ML-r2SCAN+rVV10 predicts that amorphous Si81B19 oxynitride with 23% N (remark: a learned potential made the glass) has a ΔE$_f$ of -2.38 eV/atom.

ML-r2SCAN+rVV10 gives Al$_{0.85}$Ti$_{0.15}$O$_x$ glass (remark: a learned potential made the glass) a ΔE$_f$ of -3.25 eV/atom.